Estimated by a model fitted to DFT

La(111) [Fm-3m]/NbSe2(0001) [P63/mmc] junction
functional: estimated r2SCAN+rVV10
W_sep: 2.37 J/m^2

La(001) on BaO(001) (rock salt structure)
functional: estimated r2SCAN+rVV10
remark: this method failed a lab check: a work of adhesion's change between two substrates
W_sep: 0.99 J/m^2

BP(110) [F-43m]/SiC2N4(110) [Pn-3m] junction
functional: estimated r2SCAN+rVV10
W_sep: 0.72 J/m^2

GaN(10-10) [P63mc]/TaBO4(110) [I41/amd] junction
functional: estimated r2SCAN+rVV10
W_sep: 1.19 J/m^2

AlF3(11-20) [R-3c]/AlGaAs2(100) [P-4m2] [zincblende (110)] junction
functional: estimated r2SCAN+rVV10
W_sep: 0.76 J/m^2

C2/m NbAs2(001) on Fm-3m DyH2(111)
functional: estimated r2SCAN+rVV10
W_sep: 2.38 J/m^2

TiAl(101) deposited on PdSi(111) (MnP type)
functional: estimated r2SCAN+rVV10
remark: this method has passed no lab check, and failed one on pairs that react
W_sep: 3.02 J/m^2

Pd7Se2(10-1) [P21/c]/BaO(100) [Fm-3m] junction
functional: estimated r2SCAN+rVV10
remark: this method failed a lab check: work of separation
W_sep: 1.15 J/m^2

SrHg(111) [Pm-3m]/MgCl2(0001) [P-3m1] junction
functional: estimated r2SCAN+rVV10
remark: this method failed a lab check: work of separation
W_sep: 0.3 J/m^2

K(110) on LaPO4(001) (monazite structure)
functional: estimated r2SCAN+rVV10
remark: this method failed a lab check: a work of adhesion's change between two substrates
W_sep: 0.61 J/m^2

C2/m CuAl(10-1) on Pnma BaCl2(001)
functional: estimated r2SCAN+rVV10
remark: this method failed a lab check: work of separation
W_sep: 0.57 J/m^2

Cmcm LaRh(001) on I-42d CuInSe2(110)
functional: estimated r2SCAN+rVV10
remark: this method failed a lab check: work of separation
W_sep: 1.86 J/m^2

P6/mmm La10Si8O3(10-10) on C2/c SrGa4O7(100)
functional: estimated r2SCAN+rVV10
remark: this method failed a lab check: work of separation
W_sep: 2.3 J/m^2

ScPt3(100) [Pm-3m]/AgCl(100) [Fm-3m] junction
functional: estimated r2SCAN+rVV10
remark: this method failed a lab check: work of separation
W_sep: 1.83 J/m^2

CuAu(110) [P4/mmm]/VB2(10-12) [P6/mmm] junction
functional: estimated r2SCAN+rVV10
W_sep: 3.32 J/m^2

Ti3InN(110) [Pm-3m]/BaSnO3(100) [Pm-3m] junction
functional: estimated r2SCAN+rVV10
remark: this method failed a lab check: work of separation
W_sep: 3.7 J/m^2

ScRh3(100) [Pm-3m]/FeS2(100) [Pa-3] junction
functional: estimated r2SCAN+rVV10
remark: this method failed a lab check: work of separation
W_sep: 2.95 J/m^2

YCo5(10-10) [P6/mmm]/SrTiO3(100) [Pm-3m] junction
functional: estimated r2SCAN+rVV10
remark: this method failed a lab check: work of separation
W_sep: 2.29 J/m^2

Pm-3n Nb3Sn(111) on Pm-3m YbPd(111)
functional: estimated r2SCAN+rVV10
W_sep: 2.96 J/m^2

MoN(10-11) [P63mc]/SrPd2(110) [Fd-3m] junction
functional: estimated r2SCAN+rVV10
W_sep: 2.75 J/m^2

ZrB2(10-11) [P6/mmm]/Zr(10-11) [P63/mmc] junction
functional: estimated r2SCAN+rVV10
W_sep: 4.03 J/m^2

TiW(100) [Fd-3m] [bcc (100)]/RbLaO2(0001) [R-3m] junction
functional: estimated r2SCAN+rVV10
remark: this method failed a lab check: work of separation
W_sep: 0.36 J/m^2

LaBi(100) [Fm-3m]/RbCl(100) [Fm-3m] junction
functional: estimated r2SCAN+rVV10
remark: this method failed a lab check: work of separation
W_sep: 0.53 J/m^2

Pm-3n Mo3Ge(100) on P4/nmm LiOH(001)
functional: estimated r2SCAN+rVV10
remark: this method failed a lab check: work of separation
W_sep: 0.95 J/m^2

P-6m2 WC(10-11) on C2/c LaNbO4(010)
functional: estimated r2SCAN+rVV10
remark: this method failed a lab check: work of separation
W_sep: 1.82 J/m^2

P-6m2 ZrTe(10-10) on Fm-3m SnTe(110)
functional: estimated r2SCAN+rVV10
remark: this method failed a lab check: work of separation
W_sep: 0.39 J/m^2

Na(100) [Im-3m]/Ti2GaN(0001) [P63/mmc] junction
functional: estimated r2SCAN+rVV10
W_sep: 1.44 J/m^2

Cd(0001) deposited on Al-terminated Nb2AlC(0001) (211 MAX type)
functional: estimated r2SCAN+rVV10
remark: this method has passed no lab check, and failed one on pairs that react
W_sep: 1.83 J/m^2

Fd-3m TiW(110) [bcc (110)] on P63/mmc Na3As(0001)
functional: estimated r2SCAN+rVV10
remark: this method failed a lab check: work of separation
W_sep: 1.12 J/m^2

PdSe2(001) [Pbca]/MgO(100) [Fm-3m] junction
functional: estimated r2SCAN+rVV10
W_sep: 0.57 J/m^2

Fe(110) [Im-3m]/Rh2P(111) [Fm-3m] junction
functional: estimated r2SCAN+rVV10
W_sep: 3.25 J/m^2

TmAu(100) [Pm-3m]/ZrN(100) [Fm-3m] junction
functional: estimated r2SCAN+rVV10
W_sep: 2.24 J/m^2